Approximate values from a learned model for materials that may not exist (not calculations)

P21/m HfS3(001) on C2/c BiVO4(010); ML-r2SCAN+rVV10 with HSE06 band edges; valence offset (film less substrate): 1.1 eV
YCuS2 (100)/PbI2 (0001) [4H polytype] interface; ML-r2SCAN+rVV10 with HSE06 band edges; valence offset (film less substrate): 0.6 eV
GaF3 (10-14)/Dy2O3 (110) interface; ML-r2SCAN+rVV10 with HSE06 band edges (remark: 4f levels left out); valence offset (film less substrate): -3.1 eV
TlSe (211)/CuGaO2 (01-12) interface; ML-r2SCAN+rVV10 with HSE06 band edges; valence offset (film less substrate): 0.8 eV
KCl (100)/TmNiSb (110) interface; ML-r2SCAN+rVV10 with HSE06 band edges (remark: 4f levels left out); valence offset (film less substrate): -5.6 eV
I41/amd TiO2(112) on P3121 Te(10-10); ML-r2SCAN+rVV10 with HSE06 band edges; valence offset (film less substrate): -3.5 eV
trigonal Si3N4 (10-10)/SrSb2O6 (11-20) interface; ML-r2SCAN+rVV10 with HSE06 band edges; valence offset (film less substrate): 2.4 eV
P4/nmm BaHCl(001) on P-1 Ca2V2O7(101); ML-r2SCAN+rVV10 with HSE06 band edges; valence offset (film less substrate): 1.6 eV
TiO2 (101) (I41/amd)/Gd3BiO3 (100) interface; ML-r2SCAN+rVV10 with HSE06 band edges (remark: 4f levels left out); valence offset (film less substrate): -4.0 eV
BiPO4 (0001)/ZnTe (111)B interface, lattice match 2; ML-r2SCAN+rVV10 with HSE06 band edges; valence offset (film less substrate): -2.7 eV
Sc2Te3 (001)/monoclinic Ga2O3 (100) interface; ML-r2SCAN+rVV10 with HSE06 band edges; valence offset (film less substrate): 3.9 eV
c-BN (110)/CaB2O4 (101) interface; ML-r2SCAN+rVV10 with HSE06 band edges; valence offset (film less substrate): 1.5 eV
RbMnF3 (100)/InN (11-20) interface; ML-r2SCAN+rVV10 with HSE06 band edges; valence offset (film less substrate): -1.0 eV
BaO (100)/Cs2TeCl6 (100) interface, lattice match 3; ML-r2SCAN+rVV10 with HSE06 band edges; valence offset (film less substrate): 1.4 eV
Zr3N4 (100)/ZrSe2 (0001) interface; ML-r2SCAN+rVV10 with HSE06 band edges; valence offset (film less substrate): 0.0 eV
ThOSe (001)/CaS (100) interface, lattice match 2; ML-r2SCAN+rVV10 with HSE06 band edges; valence offset (film less substrate): -0.2 eV
B (10-11)/La2SiO5 (100) interface; ML-r2SCAN+rVV10 with HSE06 band edges; valence offset (film less substrate): 3.6 eV
Sr3P2O8 (01-12)/ZnTe (110) interface; ML-r2SCAN+rVV10 with HSE06 band edges; valence offset (film less substrate): -2.9 eV
HfS2 (0001)/TiO2 (101) (P42/mnm) interface; ML-r2SCAN+rVV10 with HSE06 band edges; valence offset (film less substrate): 0.5 eV
Mg2Si (111)/SrAu2O4 (112) interface; ML-r2SCAN+rVV10 with HSE06 band edges; valence offset (film less substrate): 1.8 eV
LiH (100)/Ge (100) interface, lattice match 4; ML-r2SCAN+rVV10 with HSE06 band edges; valence offset (film less substrate): -2.1 eV
SnF4 (001)/LuNiSb (110) interface; ML-r2SCAN+rVV10 with HSE06 band edges; valence offset (film less substrate): -5.5 eV
hexagonal MoS2 (0001)/GaAs (100) interface, lattice match 2; ML-r2SCAN+rVV10 with HSE06 band edges; valence offset (film less substrate): -0.9 eV
Ge2Sb2Te5 (0001)/4H SiC (0001)A interface; ML-r2SCAN+rVV10 with HSE06 band edges; valence offset (film less substrate): 1.7 eV